These calculated values have been blurred a little, so none is exact

Task: estimate the approximate HSE06 result for the Ga–Ti complex (Ga_Al–Ti_Al) in wurtzite AlN in P6₃mc.
Answer: binding energy Eb (Fermi level at the conduction band minimum, positive means attraction) 0.2 eV